Approximate values: calculated results with some random noise added.

What does approximate HSE06 give for the energy barrier for three-dimensional migration of migration of the N interstitial in rhombohedral lanthanum aluminate (singly negative)? about 1.3 eV.
[approximate HSE06 with spin–orbit coupling] The shift in the Schottky barrier for electrons for Ga for Ge in plane 1 (site 3, with 1 Ti, 2 Ge and 1 Si as neighbours) at a contact of amorphous Ti0.33(Si,Ge)0.67 on Si0.5Ge0.5, sample 2 is 0.26 eV.
In the case of the tin dopant replacing germanium at site 5 of atomic plane 4 (coordinated by 1 Ge and 3 Si) at the interface between Si0.5Ge0.5 and amorphous Ti0.50(Si,Ge)0.50, wide sample 3, the segregation energy ΔE_seg vs. bulk from approximate HSE06 with spin–orbit coupling is -0.06 eV.
The value we adopt for the approximate r2SCAN dopant segregation energy (interface minus Si bulk) of Zn substituting for Ge or Si at the Si0.5Ge0.5/Si(110) heterointerface (0.6×10¹⁴ cm⁻²) (remark: the alloy is an ordered stand-in) is -0.48 eV.
Applied to Mg on Si's site next to Sn on Si's site in alpha-quartz SiO2 (P3221) (remark: the host may rearrange around Mg_Si–Sn_Si(0); the host may rearrange around Mg_Si(0)), approximate HSE06 gives the E_b (Mg_{Si}^{0} + Sn_{Si}^{0} -> (Mg_{Si}-Sn_{Si})^{0}, energy cost of separating the pair) as about 1.5 eV.
As for S substituted for Ge in an amorphous Ti0.50(Si,Ge)0.50 contact layer on Si0.5Ge0.5 (wide sample 3, site 10, 6 Ti and 1 Ge neighbors), the shift in the Schottky barrier for electrons with approximate r2SCAN (VASP, relaxed) comes out at 0.1 eV.
We consider the PtSeS/MoxW1−xTe2 (x = 0.75) vdW heterojunction, for which the approximate r2SCAN+rVV10 with HSE06 band edges conduction-band offset (PtSeS minus Mo0.75W0.25Te2) is about -0.9 eV.
For P at a substitutional site complexed with P at a substitutional site in diamond-cubic germanium (No. 227), the approximate HSE06 donor ionization energy (+1/0) is about 0.35 eV.
The metastable trap depth E_c − E_t (−1/−2) that approximate HSE06 assigns to a vacancy of Zr next to interstitial H in HfZrO4 (Pc, an ordered alloy) is 3.70 eV.
Method: approximate r2SCAN+rVV10 with HSE06 band edges; property: conduction-band offset (BiOI minus MoSi2N4); structure: the BiOI/MoSi2N4 vdW heterojunction; value: about -1.2 eV.
[approximate HSE06] The trap level E_t − E_v (+1/0) for a Ga-on-As antisite in zinc-blende gallium arsenide is about 0.15 eV.
For the highest transition-state energy among solute hops for Cl migration by the vacancy mechanism in LaAlO3 (R-3c, rhombohedral, on O's site, paired with a vacancy of O, charge +1) (remark: The final single points moved r2SCAN's barrier by +0.20 eV, so it depends on the k-points, or on which electronic state a run finds), the approximate r2SCAN value is about 3.58 eV.
For the solute segregation energy at the strongest trapping site for aluminum in iridium at 550 K, the approximate r2SCAN value is about -1.00 eV.
We report the approximate HSE06 E_b (neutral pair from neutral constituents, energy cost of separating the pair) for a substitutional N impurity at the P site complexed with a substitutional S impurity at the P site in zinc-blende indium phosphide as about -0.46 eV.
Estimated E_b (Al_{Ga}^{0} + Si_{Ga}^{+1} -> (Al_{Ga}-Si_{Ga})^{+1}, energy cost of separating the pair) for Al on Ga's site next to Si on Ga's site in InGaZnO4 (P2/m, an ordered alloy) (approximate r2SCAN): about 0.1 eV.
Approximate HSE06 valence-band offset (In0.5Ga0.5As minus InP) for the In0.5Ga0.5As/InP(001) interface: about 0.40 eV.
